Machine-learning estimates, not calculations

## monoclinic HfO2 (P21/c), pair made of the Cr interstitial and Ba substituting for Hf
ML-HSE06 results
E_b (isolated defects minus complex) for (Ba_Hf–Cr_i)[2-] formed from Ba_Hf[2-] + Cr_i[0]: 0.43 eV

## 3C-SiC (F-43m), pair made of Nb substituting for C and B substituting for C
estimated HSE06 results
E_b (isolated defects minus complex) for (B_C–Nb_C)[1+] formed from B_C[0] + Nb_C[1+]: 0.87 eV

## monoclinic ZrO2 (P21/c), pair made of Ti substituting for Zr and Si substituting for O
estimated HSE06 results
E_b (isolated defects minus complex) for (Si_O–Ti_Zr)[6+] formed from Si_O[6+] + Ti_Zr[0]: 1.07 eV

## wurtzite ZnO (P63mc), pair made of Y substituting for Zn and Hf substituting for Zn
ML-predicted HSE06 results
E_b (isolated defects minus complex) for (Hf_Zn–Y_Zn)[3+] formed from Hf_Zn[2+] + Y_Zn[1+]: -0.83 eV

## diamond (C), pair made of Ge at a substitutional site and Ga at a substitutional site
ML-predicted HSE06 results
E_b (isolated defects minus complex) for Fermi energy at mid-gap: -2.57 eV

## cubic In2O3, pair made of Se substituting for O and C substituting for O
ML-estimated HSE06 results
E_b (isolated defects minus complex) for (C_O–Se_O)[2+] formed from C_O[2+] + Se_O[0]: 0.86 eV

## InGaZnO4 (P2/m), pair made of Nb substituting for In and N substituting for O, an ordered alloy
ML-HSE06 results
E_b (isolated defects minus complex) for (N_O–Nb_In)[6+] formed from N_O[4+] + Nb_In[2+]: -1.92 eV

## wurtzite AlN, pair made of the C interstitial and Ca substituting for Al
estimated HSE06 results
E_b (isolated defects minus complex) for (Ca_Al–C_i)[1+] formed from Ca_Al[1-] + C_i[2+]: 1.72 eV

## wurtzite BeO (P63mc), Ta on Be's site next to interstitial H
surrogate HSE06 results
E_b (isolated defects minus complex) for (Ta_Be–H_i)[1-] formed from Ta_Be[0] + H_i[1-]: 1.47 eV

## zinc-blende CdTe (F-43m), pair made of I substituting for Te and Cl substituting for Te
ML-estimated HSE06 results
E_b (isolated defects minus complex) for Fermi energy at mid-gap: -0.13 eV

## corundum (Al2O3), pair made of the C interstitial and Sc substituting for Al
surrogate HSE06 results
E_b (isolated defects minus complex) for (Sc_Al–C_i)[0] formed from Sc_Al[0] + C_i[0]: 0.62 eV

## ceria (CeO2) (Fm-3m), Ca on Ce's site next to Zn on Ce's site
surrogate HSE06 results
E_b (isolated defects minus complex) for (Ca_Ce–Zn_Ce)[0] formed from Ca_Ce[0] + Zn_Ce[0]: 1.13 eV

## zinc-blende GaAs (F-43m), Br on As's site next to Si on As's site
ML-predicted HSE06 results
E_b (isolated defects minus complex) for Fermi energy at mid-gap: 0.55 eV

## wurtzite GaN (P63mc), Mn on Ga's site next to Zn on Ga's site
estimated HSE06 results
E_b (isolated defects minus complex) for (Mn_Ga–Zn_Ga)[0] formed from Mn_Ga[1+] + Zn_Ga[1-]: 0.67 eV

## c-BAs, pair made of Ti substituting for B and Si substituting for B
ML-HSE06 results
E_b (isolated defects minus complex) for (Si_B–Ti_B)[2+] formed from Si_B[1+] + Ti_B[1+]: -0.34 eV

## cuprite (Cu2O), pair made of a Cu vacancy and Li substituting for Cu
ML-HSE06 results
E_b (isolated defects minus complex) for (Li_Cu–V_Cu)[1-] formed from Li_Cu[0] + V_Cu[1-]: 0.1 eV

## alpha-quartz SiO2 (P3221), pair made of the Cr interstitial and P substituting for Si
ML-estimated HSE06 results
E_b (isolated defects minus complex) for Fermi energy at mid-gap: -0.13 eV

## c-Si, pair made of the K interstitial and the Cl interstitial
ML-predicted HSE06 results
E_b (isolated defects minus complex) for neutral defects: 0.57 eV

## β-Ga2O3 (C2/m), W on Ga's site next to interstitial O
ML-estimated HSE06 results
E_b (isolated defects minus complex) for (W_Ga–O_i)[1+] formed from W_Ga[1+] + O_i[0]: 1.45 eV

## diamond-cubic Ge (Fd-3m), pair made of N at a substitutional site and Cu at a substitutional site
ML-HSE06 results
E_b (isolated defects minus complex) for (Cu_Ge–N_Ge)[0] formed from Cu_Ge[1-] + N_Ge[1+]: 1.32 eV

## alpha-quartz GeO2 (P3121), Ti on Ge's site next to W on Ge's site
estimated HSE06 results
E_b (isolated defects minus complex) for (Ti_Ge–W_Ge)[2+] formed from Ti_Ge[0] + W_Ge[2+]: 0.26 eV

## beta-Si3N4 (P63/m), O on N's site next to interstitial C
surrogate HSE06 results
E_b (isolated defects minus complex) for (O_N–C_i)[3-] formed from O_N[1-] + C_i[2-]: 0.59 eV

## 2H-WS2 (P63/mmc), pair made of Hf substituting for W and Ge substituting for W
ML-predicted HSE06 results
E_b (isolated defects minus complex) for (Ge_W–Hf_W)[2-] formed from Ge_W[1-] + Hf_W[1-]: 0 eV

## cubic Y2O3 (Ia-3), Be on Y's site next to interstitial vanadium (V, which isn't a vacancy)
surrogate HSE06 results
E_b (isolated defects minus complex) for neutral defects: 4.76 eV